Machine-learning estimates for possibly hypothetical materials (not calculations).

Formula; Symmetry; Method; Elastic constant C11 [GPa]
Ba2Zn4GaPPd6; R-3m; ML-r²SCAN; 130